SrLa2O4 (space group P3m1) / ML-r2SCAN / estimated least direct gap slope with log volume 0.4 eV